Estimated by a model fitted to DFT

cubic BaNbO3 (100) on top of fcc Pd (111) by surrogate r²SCAN+rVV10 => ideal work of separation 2.8 J/m2
CsCl-type SmRh (100) on top of cubic CoAl (111) by surrogate r²SCAN+rVV10 => ideal work of separation 4.7 J/m2
cubic ScAl3 (110) on top of tetragonal Nb5Te4 (100) by surrogate r²SCAN+rVV10 => ideal work of separation 1.1 J/m2
cubic NiAl (110) on top of rhombohedral RbLaO2 (10-14) by surrogate r²SCAN+rVV10 (remark: this method failed a lab check: work of separation) => ideal work of separation 1 J/m2
Sr2TiO4 (001) with a Fe (110) overlayer by surrogate r²SCAN+rVV10 (remark: this method failed a lab check: a work of adhesion's change between two substrates) => ideal work of separation 1.1 J/m2
cubic LaZn (110) on top of B2 ErMg (111) by surrogate r²SCAN+rVV10 => ideal work of separation 2 J/m2
CsCl-type NdZn (111) on top of tetragonal Y2BiO2 (101) by surrogate r²SCAN+rVV10 => ideal work of separation 1.7 J/m2
R-3m YOF(0001) on R-3m Sb2Te3(0001) by surrogate r²SCAN+rVV10 => ideal work of separation 0.2 J/m2
P-6m2 ZrTe(10-11) on Pm-3m MgAu(110) by surrogate r²SCAN+rVV10 => ideal work of separation 1.8 J/m2
Pa-3 RuSe2(100) on R-3m CuAlO2(01-12) by surrogate r²SCAN+rVV10 => ideal work of separation 0.8 J/m2
fcc Pd (100) on top of cubic LaPt2 (111) by surrogate r²SCAN+rVV10 => ideal work of separation 3.9 J/m2
bcc Li (110) on top of α-V3S (110) by surrogate r²SCAN+rVV10 => ideal work of separation 1.6 J/m2